Estimated by a model fitted to DFT

Formula & Method & Remark & Interfacial work of separation [J/m²] \\
\hline
YFeO$_{3}$(100) (Pnma) deposited on K$_{3}$OI(100) (Pm$\bar{3}$m) & ML-predicted r²SCAN+rVV10 & - & 1.5 \\
RuO$_{2}$(101)–CuAu(101) interface & ML-predicted r²SCAN+rVV10 & this method has passed no lab check, and failed one on pairs that react & 1.5 \\
YAg(110) (Pm$\bar{3}$m) deposited on CuInTe$_{2}$(110) (I$\bar{4}$2d) & ML-predicted r²SCAN+rVV10 & this method failed a lab check: work of separation & 1.7 \\
PdGe(101) (Pnma) deposited on Fe(110) (Im$\bar{3}$m) & ML-predicted r²SCAN+rVV10 & - & 3.7 \\
YPt$_{2}$(111) (Fd$\bar{3}$m) deposited on Sr$_{2}$ZnN$_{2}$(001) (I4/mmm) & ML-predicted r²SCAN+rVV10 & this method failed a lab check: work of separation & 1.5 \\
SrAg$_{5}$(0001) (P6/mmm) deposited on Pt$_{3}$Si(11$\bar{1}$) (C2/m) & ML-predicted r²SCAN+rVV10 & - & 2.9 \\
I4/mmm TiAl3(101) on P-31c Ti6O(10-10) & ML-predicted r²SCAN+rVV10 & - & 3.8 \\
Hf$_{3}$Ge$_{2}$(100) (P4/mbm) deposited on Cd$_{2}$GeAs$_{4}$(001) (Pnma) & ML-predicted r²SCAN+rVV10 & this method failed a lab check: work of separation & 2.4 \\
LaGa$_{2}$(0001) (P6/mmm) deposited on InSbS$_{3}$(001) (Pnma) & ML-predicted r²SCAN+rVV10 & this method failed a lab check: work of separation & 2.4 \\
Pd(001) on YSi(010) (CrB structure) & ML-predicted r²SCAN+rVV10 & this method has passed no lab check, and failed one on pairs that react & 3.7 \\
ZrTe$_{3}$(10$\bar{1}$) (P2$_{1}$/m) deposited on LaPt$_{2}$(110) (Fd$\bar{3}$m) & ML-predicted r²SCAN+rVV10 & - & 1.7 \\
TaB(010) (Cmcm) deposited on GeAsSe(001) (Pnna) & ML-predicted r²SCAN+rVV10 & this method failed a lab check: work of separation & 2.7 \\
TbHg(110) (Pm$\bar{3}$m) deposited on ZrB$_{2}$(10$\bar{1}$1) (P6/mmm) & ML-predicted r²SCAN+rVV10 & - & 2.6 \\
NiS(11$\bar{2}$0) (R3m) deposited on Cu$_{3}$AsS$_{4}$(010) (Pmn2$_{1}$) & ML-predicted r²SCAN+rVV10 & this method failed a lab check: work of separation & 0.6 \\
corundum-structured Ga$_{2}$O$_{3}$(0001)–NiAl(110) interface & ML-predicted r²SCAN+rVV10 & this method failed a lab check: a work of adhesion's change between two substrates & 1.4 \\
V$_{2}$O$_{5}$(001)–Pt(111) interface & ML-predicted r²SCAN+rVV10 & this method failed a lab check: a work of adhesion's change between two substrates & 0.7 \\